Predictions of a model fitted to DFT for possibly hypothetical materials (not simulated directly)

| crystal | theory | density [g/cm³] |
|---|---|---|
| non-crystalline (Al₂O₃)₀.₅₃₈(Y₂O₃)₀.₂₆(Sc₂O₃)₀.₁₂₅(SiO₂)₀.₀₇₇ | an ML model of a learned potential | 3.7 |
| non-crystalline Si₀.₆₈Al₀.₂₃Y₀.₀₉O₁.₂₉₃N₀.₃₆₅ | an ML model of a learned potential | 2.8 |
| non-crystalline Si₀.₆₃Ta₀.₂₄Al₀.₁₃O₁.₇₀₆N₀.₂₃₃ | an ML model of a learned potential | 3.6 |
| non-crystalline Ge₃₁As₂₅Te₁₃Se₃₁ (at.%) | an ML model of a learned potential | 4.7 |